Calculated results with some random noise added

wurtzite AlN (P63mc), Mg on Al's site next to a vacancy of Al / approximate DFT-HSE06 (remark: Mg_Al–v_Al can rearrange into a lower defect) / E$_{CBM}$ - E(-1/0): 4.21 eV
rock-salt MgO, Al on the Mg site next to Ti on the Mg site / approximate DFT-HSE06 / E$_{CBM}$ - E(0/+1): -0.24 eV
ZnGaInO$_{4}$ (P2/m), N on the O site next to Si on the Ga site, an ordered alloy / approximate DFT-HSE06 / E$_{CBM}$ - E(+2/+3): 2.12 eV
polar orthorhombic HfO$_{2}$ (Pca2$_{1}$), Ti on the Hf site next to interstitial H / approximate DFT-HSE06 / E$_{CBM}$ - E(-3/-2): 1.19 eV